Estimated by a model fitted to DFT

At the ML-estimated DFT-HSE06 level, the As_O–C_O center in alpha-quartz SiO2 shows a pair binding energy (energy cost of separating the pair) for As_O^{×} + C_O^{×} ⇌ (As_O–C_O)^{×} of 2.96 eV. According to ML-estimated DFT-HSE06, the La_W–Sr_W center in 2H-WS2 (remark: shallow levels aren't counted) has a (−/2−) CTL above the VBM of 1.12 eV. At the ML-estimated DFT-HSE06 level, silver diffusing interstitially in La2O3 (space group No. 164) (hexagonal, q=+2) shows a migration barrier of 0.95 eV. According to ML-DFT-r2SCAN, Cl migration by the vacancy mechanism in CoSi2 (space group Fm-3m) (fluorite-type, on Si's site, paired with a vacancy of Si) has a migration barrier of 2.11 eV. According to estimated DFT-HSE06, aluminum diffusing interstitially in ordered Hf0.5Zr0.5O2 (space group No. 7) (ordered ferroelectric, q=-1) has a migration barrier of 1.43 eV. At the estimated DFT-r2SCAN level, sulfur diffusing interstitially in MgO (space group No. 225) (rock-salt, q=-2) shows a migration barrier of 1.89 eV. At the ML-DFT-HSE06 level, the Zn_Si–Na_i center in diamond cubic Si (space group No. 227) shows a pair binding energy (energy cost of separating the pair) for Zn_Si′ + Na_i^{•} ⇌ (Zn_Si–Na_i)^{×} of 0.75 eV. At the ML-DFT-HSE06 level, N on O's site next to Na on In's site in bixbyite In2O3 (space group Ia-3) shows a pair binding energy (energy cost of separating the pair) for N_O^{••••} + Na_In′ ⇌ (N_O–Na_In)^{•••} of 4 eV. At the ML-estimated DFT-HSE06 level, the Cl_C–H_i center in 3C-SiC (space group No. 216) (remark: shallow levels aren't counted) shows a (2+/+) CTL above the VBM of 1.71 eV. According to surrogate DFT-HSE06, boron diffusing interstitially in GeO2 (space group No. 152) (α-quartz, q=+1) has a migration barrier of 1.52 eV. At the estimated DFT-r2SCAN level, vacancy-assisted diffusion of substitutional indium on tantalum sites in TaC (space group No. 225) (rock-salt) shows a migration barrier of 5.11 eV. At the ML-DFT-HSE06 level, vacancy-assisted diffusion of substitutional hafnium on cadmium sites in CdTe (space group No. 216) (zinc-blende, q=0) shows a migration barrier of 1.4 eV. At the estimated DFT-r2SCAN level, gallium diffusing interstitially in CaF2 (space group No. 225) (fluorite-type, q=+3) shows a migration barrier of 1.84 eV. At the ML-estimated DFT-HSE06 level, the F_O–P_O center in β-Ga2O3 shows a pair binding energy (energy cost of separating the pair) for F_O^{•} + P_O^{•••} ⇌ (F_O–P_O)^{••••} of -0.7 eV. At the estimated DFT-HSE06 level, the O_N–Zr_B center in hexagonal BN shows a pair binding energy (energy cost of separating the pair) for Fermi level at the conduction band minimum of 2.92 eV. According to ML-predicted DFT-r2SCAN, nitrogen diffusing interstitially in HfSiO4 (space group No. 141) (zircon-type, q=+1) has a migration barrier of 1.8 eV.